These calculated values have been blurred a little, so none is exact.

The approximate r2SCAN functional places the energy relative to the main interface site (in place of Si, in the second atomic layer of Si) for B replacing Ge or Si at the interface between Ge and the Si(001) substrate (1.69 × 10¹⁴ atoms per square centimeter) at about 0.1 eV.
For an interstitial hydrogen impurity at the film-substrate interface of Si0.5Ge0.5 on Ge(001) (1.55 × 10¹⁴ atoms per square centimeter) (remark: the alloy is an ordered stand-in), the approximate r2SCAN energy relative to the main interface site (as an interstitial, in the interface) is about 0.1 eV.
System: a substitutional Zn impurity (Al or Ga site) at the Al0.25Ga0.75As/GaAs(001) interface (1.56 × 10¹⁴ atoms per square centimeter); functional: approximate r2SCAN; energy relative to the main interface site (in place of Ga, in the second atomic layer of Al0.25Ga0.75As): 0.00 eV.
Within the approximate r2SCAN approximation, the energy relative to the main interface site (in place of Ga, in the first atomic layer of In0.5Ga0.5P) for a substitutional Si impurity (Ga or In site) at the In0.5Ga0.5P/GaAs(001) interface (1.56 × 10¹⁴ atoms per square centimeter) takes the value about 0.1 eV.
For C replacing Ge or Si at the interface between Ge and the Si(110) substrate (1.59 × 10¹⁴ atoms per square centimeter), approximate r2SCAN gives the energy relative to the main interface site (in place of Si, in the first atomic layer of Si) as 0.03 eV.
The short answer is that the approximate HSE06 energy relative to the main interface site (in place of Ga, in the interior of GaN) for a substitutional Zn impurity (Al or Ga site) at the Al0.25Ga0.75N/GaN(0001) interface (2.85 × 10¹⁴ atoms per square centimeter) is about -0.02 eV.
Based on approximate r2SCAN, the energy relative to the main interface site (in place of Ga, in the interior of GaN) for Fe in place of Al or Ga at the interface of Al0.25Ga0.75N on GaN(0001) (2.85×10¹⁴ per cm²) is estimated at 0.0 eV.
For a system consisting of Cu as an interstitial at the interface of GaAs on Ge(110) (1.46×10¹⁴ per cm²) (remark: another sort of site lies lower), the approximate r2SCAN energy relative to the main interface site (as an interstitial, in the interior of GaAs) is about 0.19 eV.
Next is Si0.75Ge0.25 on (001) Si with Bi substitution for either Ge or Si at the interface (1.69 × 10¹⁴ atoms per square centimeter) (remark: the alloy is an ordered stand-in), where approximate HSE06 puts the energy relative to the main interface site (in place of Si, in the second atomic layer of Si) at 0.00 eV.
For the energy relative to the main interface site (in place of Ge, in the interior of Si0.75Ge0.25) of Si0.75Ge0.25 on (110) Si with Te substitution for either Ge or Si at the interface (1.19 × 10¹⁴ atoms per square centimeter) (remark: the alloy is an ordered stand-in), approximate HSE06 yields about 0.01 eV.
